crystal  functional  unrelaxed work of separation [J/m²]
PtTe/ZrSe2 monolayer  ML-r²SCAN+rVV10  0.30